Estimates for ideal, clean interfaces

With ML-r²SCAN+rVV10, we obtain for a TiSi$_2$(010) [Cmcm]/Pt(111) [Fm$\bar{3}$m] stack an ideal work of separation of 4.77 J m-2.